Surrogate-model predictions

a hexagonal Hf(101̄1)/bct Pa(101) junction was studied in estimated r²SCAN+rVV10, where its work of interfacial separation equals 3.59 J m-2.

Within estimated r²SCAN+rVV10, Pm-3n W(110) on Pm-3m BaMoO3(111) is found to have a work of interfacial separation of 3.62 J m-2.

Within estimated r²SCAN+rVV10, R-3c InF3(01-12) on P-3m1 Sm2O2S(0001) is found to have a work of interfacial separation of 1.47 J m-2.

a monoclinic NbAs₂(201̄)/cubic MgS(100) junction was studied in estimated r²SCAN+rVV10 (remark: this method failed a lab check: work of separation), where its work of interfacial separation equals 0.42 J m-2.

Within estimated r²SCAN+rVV10, an orthorhombic Ti₉Se₂(100)/tetragonal Sr₂ZnN₂(110) junction (remark: this method failed a lab check: work of separation) is found to have a work of interfacial separation of 2.38 J m-2.

a marcasite-type CuSe₂(010)/α-CdP₂(100) junction was studied in estimated r²SCAN+rVV10 (remark: this method failed a lab check: work of separation), where its work of interfacial separation equals 0.67 J m-2.

a β-WP₂(010)/hexagonal ZnO(101̄0) junction was studied in estimated r²SCAN+rVV10 (remark: this method failed a lab check: work of separation), where its work of interfacial separation equals 1.39 J m-2.

I4/mmm La2BiO2(101) on Pnma Ni2Ge(001) was studied in estimated r²SCAN+rVV10, where its work of interfacial separation equals 1.96 J m-2.